Learned estimates of DFT results.

Within ML-hybrid DFT (HSE06), cubic Li3AgTa2Nb2O12 (Pn-3) is found to have a predicted energy band gap of 3.4 eV.
Within ML-hybrid DFT (HSE06), amorphous Te0.73Se0.15Si0.12 (remark: a learned potential made the glass) is found to have a predicted gap without tail states of 1.4 eV.